crystal; space group; system; theory; remark; result
Pd5SiS12; C2/m; -; ML-r²SCAN+rVV10; -; estimated bandgap energy 0.5 eV
LaSc3S5; I2_13; (100) surface plane; ML-r²SCAN; -; WF 3.0 eV
Ta2B/4H-SiC(000-1) Schottky junction; -; -; ML-r²SCAN with HSE06 band edges; this method failed a lab check; n-SBH 1.3 eV
a-ZrO2 with a CoTc metal gate, with 4.5 O/nm² at the interface; -; -; ML-r²SCAN; "a learned potential made the glass; this method failed a lab check"; effective gate work function φm,eff 4.7 eV
Mn4Co4Ge7; I4/mmm; Ge–Co antisite pair, charge: 0; ML-r²SCAN; -; energy required to interchange two atoms on nearby lattice sites 1.5 eV
ITZO glass (Zn:In:Sn = 39:35:26); -; -; ML-r²SCAN; a learned potential made the glass; zero-frequency dielectric constant 15
CdZn3Te4; P-43m; (331) surface plane; ML-r²SCAN; -; surface energy γ 0.4 J/m^2
In0.125Al0.1875Ga0.6875As0.1875Sb0.8125/ZnTe on a (001) InP0.6875Sb0.3125 substrate; -; -; ML-HSE06+SOC; this method failed a lab check; electron barrier from In0.125Al0.1875Ga0.6875As0.1875Sb0.8125 into ZnTe 0.7 eV
YGa2/diamond(001) Schottky junction; -; -; ML-r²SCAN with HSE06 band edges; this method failed a lab check; n-SBH 4.2 eV
Ca2GeO4; Pnma; C on O's site; ML-r²SCAN with HSE06 band edges; further charges may be stable; acceptor level (0/−) above Ev 3.8 eV
La2SI2; R-3m; -; ML-r²SCAN+rVV10; -; E_form -2.0 eV per atom
Ga2HfTaN5; Cm; -; ML-r²SCAN; -; electron effective mass m* 0.6 m_e
In0.75Ga0.25As0.5625Sb0.4375/In0.4375Al0.5Ga0.0625As0.6875P0.3125 on a (001) InP substrate; -; -; ML-HSE06+SOC; this method failed a lab check; hole barrier from In0.75Ga0.25As0.5625Sb0.4375 into In0.4375Al0.5Ga0.0625As0.6875P0.3125 0.9 eV
ZnxCd1−xSe (x = 0.0625)/ZnTe on a (001) InP substrate; -; -; ML-HSE06+SOC; this method failed a lab check; hole barrier from Zn0.0625Cd0.9375Se into ZnTe -0.9 eV
C11H16N2O2Se; P-1; -; ML-r²SCAN+rVV10; -; electron effective mass m* 5 m_e
Rb2RuBr2F4; C2/m; -; ML-HSE06; -; estimated bandgap energy 2.2 eV